| Compound | Space group | Case | Theory | Remark | Result |
|---|---|---|---|---|---|
| non-crystalline Hf24La10.2Na5.1O49.7N10.9 | - | - | ML-r2SCAN+rVV10 | a learned potential made the glass | density (d) 7.96 g/cc |
| AgCu3O4 | P42/m | - | ML-r2SCAN | - | conduction-band effective mass 2.20 m_0 |
| Mg3In4 | Cmmm | (010) surface | ML-r2SCAN+rVV10 | - | WF 4.00 eV |
| Ba2LaAgHf4O12 | Pm | (111) surface, from the bulk band edges | ML-HSE06 | - | E_vac − E_VBM 6.09 eV |
| AgHf2Se4 | Fd-3m | - | ML-r2SCAN+rVV10 | - | shear modulus 16.2 GPa |
| Mn3SbTe2 | Cm | - | ML-r2SCAN | - | formation energy -0.38 eV/atom |
| Nb6IrPt | Pm-3 | - | ML-r2SCAN | - | plasma frequency ωp 3.21 eV |
| K2ZnF4 (potassium tetrafluorozincate) | I4/mmm | - | ML-r2SCAN | - | conduction-band effective mass 0.54 m_0 |
| non-crystalline indium-germanium-selenium (29 at.% In, 7 at.% Ge and 64 at.% Se) | - | - | ML-r2SCAN with HSE06's shift | a learned potential made the glass; this method failed a lab check | estimated Tauc-plot optical bandgap 1.41 eV |
| Sn4As3 | R-3m | (01-15) surface | ML-r2SCAN | - | WF 4.32 eV |
| NaCaAlSb2 | P23 | - | ML-HSE06 with spin-orbit coupling where it matters, averaged at 300 K | - | average effective mass of holes with the HSE06 hybrid functional 0.34 m_0 |
| BaO (barium oxide) | P212121 | (012) surface | ML-r2SCAN | - | E_vac − E_VBM 2.84 eV |